Approximate values from a learned model for real and hypothetical materials (not calculations).

| formula | symmetry | case | theory | remark | result |
|---|---|---|---|---|---|
| amorphous Zr-Hf-Ba-O-N (cation ratio Zr:Hf:Ba = 68:29:3, N/(N+O) = 0.16) | - | - | ML-r2SCAN+rVV10 | a learned potential made the glass | Young modulus 141 GPa |
| ThAl₂SrO₆ | R32 | - | ML-r²SCAN | - | G 116 GPa |
| film of cubic Be₂C(111) on InSe(0001) [P6₃/mmc] | - | - | ML-r2SCAN+rVV10 | this method failed a lab check | separation work 0.3 J/m2 |
| a-SiO₂/a-HfO₂ interface with InO_x interlayer | - | - | ML-r²SCAN | a learned potential made the glass; this method failed a lab check; the HfO2 is largely crystalline | Vth change -0.17 V |
| a-Al₂O₃/In₂AsP insulator-semiconductor interface | - | - | ML-r2SCAN with hybrid band edges | a learned potential made the glass; this method failed a lab check | CBO (barrier for electrons) 3.2 eV |
| WIr₃/InAlP₂(001) Schottky contact | - | - | ML-r2SCAN with HSE06 band edges | this method failed a lab check | n-SBH 1.1 eV |
| Pb(111)/PbO(001) (litharge type) stack | - | - | ML-r2SCAN+rVV10 | this method failed a lab check | ideal work of separation (W_sep) 0.3 J/m2 |
| ErZnSn2 | P4/nmm | (102) surface | ML-r²SCAN | - | E_vac − E_F 4.1 eV |
| ordered Hg₀.₁₂₅Zn₀.₈₇₅Se | F4̄3m | - | ML-r2SCAN+rVV10 | - | incompressibility 65 GPa |
| TiAlScSrO₆ | R3 | - | ML-r2SCAN+U and HSE06 | - | ε(0) 21 |
| GaAg₂Fr₃Se₄ | P2₁/m | - | ML-r2SCAN+rVV10 | - | predicted energy gap 1.9 eV |
| Al₄Ag₃GaMg₂ | P4̄m2 | - | ML-r²SCAN | - | incompressibility 78 GPa |